Machine-learning estimates, not calculations

surrogate r2SCAN+rVV10 run on rock-salt KI(100) covered by bcc Nb(100) (remark: this method failed a lab check: work of separation) finished: W_sep = 0.55 J m⁻²
surrogate r2SCAN+rVV10 run on cubic Mo3Ga(110) covered by tetragonal YB4(001) finished: W_sep = 4.73 J m⁻²
surrogate r2SCAN+rVV10 run on tetragonal Ta5Si3(211) covered by tetragonal MoO2(001) finished: W_sep = 2.69 J m⁻²
surrogate r2SCAN+rVV10 run on SiO2(110) [I-42d] covered by orthorhombic V6Si5(010) (remark: this method failed a lab check: work of separation) finished: W_sep = 1.83 J m⁻²
surrogate r2SCAN+rVV10 run on tetragonal TaO2(101) covered by α-Pt2Si(100) finished: W_sep = 2.12 J m⁻²
surrogate r2SCAN+rVV10 run on rhombohedral Bi2Se3(0001) covered by hexagonal C(0001) (remark: this method failed a lab check: work of separation) finished: W_sep = 0.29 J m⁻²
surrogate r2SCAN+rVV10 run on PbFCl-type BaHBr(001) covered by tetragonal NbAs(001) (remark: this method failed a lab check: work of separation) finished: W_sep = 0.97 J m⁻²
surrogate r2SCAN+rVV10 run on orthorhombic Ti3B4(001) covered by bcc W(100) finished: W_sep = 7.19 J m⁻²